Machine-learning estimates, not calculations

NaH(100) [Fm-3m] grown on Li2ZrF6(10-10) [P-31m]
functional: ML-estimated r²SCAN+rVV10
work of separation: 0.42 J/m²

LaGa2(0001) [P6/mmm] grown on SnTe(100) [Fm-3m]
functional: ML-estimated r²SCAN+rVV10
remark: this method failed a lab check: work of separation
work of separation: 1.73 J/m²